None of the values below was calculated or measured; each is a machine-learned estimate of what the named method would yield. Some random noise has been added.

We report the ML-estimated HSE06 E_bind (positive means attraction) for neutral defects for the Cr(Zn)–Na(i) complex in zinc-blende ZnS (F-43m, cubic) as 0.8 eV.
The ML-estimated HSE06 value of the pair binding energy for the Br_Se substitutional defect and a single Co adatom in adjacent positions in the 1L-WSe₂ lattice (remark: all defects neutral) is about 2.3 eV.
For reference, the ML-estimated HSE06 binding energy for neutral defects (> 0 is attractive) for interstitial N next to interstitial O in diamond cubic Si (Fd-3m) is about 0.9 eV.
In this work, the E_bind for neutral defects (positive = bound) for Ge on Ca's site next to La on Ca's site in CaF2 (Fm-3m) at the ML-estimated HSE06 level is about 1.5 eV.
The table lists the ML-estimated HSE06 binding energy E_b for neutral pair from neutral constituents (> 0 is attractive) for manganese in an interstitial position next to vanadium in an interstitial position in calcium fluoride CaF2 (#225) as 1.1 eV.
Method: ML-estimated r2SCAN; property: interface segregation energy (referenced to the dopant inside the semiconductor, negative if the best interface site attracts it); structure: the Hf interstitial at the Si(110) face beneath a layer of Ti₃Pt₅ (relaxed from COD 1522192) (remark: an idealized interface); value: about -3.17 eV.
For reference, the ML-estimated HSE06 complex binding energy (neutral defects, positive = bound) for a substitutional Sr atom paired with a Zr interstitial defect in elemental silicon is 3.1 eV.
Based on ML-estimated r2SCAN, the best-site segregation energy (interface minus semiconductor interior) for an interstitial Ru atom at the buried interface of Sc₃Si₅-covered Si(001) (remark: an idealized interface) is estimated at about -1.96 eV.
Note that the ML-estimated HSE06 binding energy (positive if they attract) (between neutral defects) for the Sr_Ca–Taᵢ pair in calcium fluoride (Fm3̄m) is about 0.4 eV.
